Surrogate-model predictions

Calculations on Li on Sc's site next to interstitial H in cubic Sc2O3 (Ia-3) with ML-HSE06 (remark: shallow levels aren't counted) yield a (−1/−3) thermodynamic transition level above the valence band edge of 4.61 eV.